Estimates, from a fitted model

# ML-estimated melting point [K]; ML-estimated enthalpy of formation [eV/atom]; ML-estimated Young's modulus [GPa]
MnInAlTe4 = 1106 -0.51 38
Y7Au2O2 = 1788 -1.57 110
Eu4Ti3S12 = 1469 -1.82 80
RuTe = 1645 -0.25 140
Gd2Lu3Mn10 = 1508 -0.16 120
Ca2Al = 1034 -0.24 45
GaBi0.03As0.97 = 1367 -0.39 110
LaGe3 = 1374 -0.58 100
TmNdO3 = 2465 -3.85 190
IrO12Ti6 = 1795 -3.03 220
BeSn2S5 = 1088 -0.65 59
RhBr3 = 730 -0.59 35
HgPbSe2 = 909 -0.33 35
Na3HSeO4 = 860 -1.58 49
PF3 = 184 -2.43 9
Ho26Ru8Pr9 = 1215 -0.29 61
Rb3LaH6 = 886 -0.39 27
TiV2 = 1729 -0.04 80
As2S7 = 481 -0.10 21
Gd2IrPb3 = 1436 -0.61 80
Be2CdSi3P6 = 1669 -0.38 140
LaTeI4Cl9 = 458 -1.04 13
Ba3As4 = 1427 -1.10 50
CsCl2 = 547 -1.56 11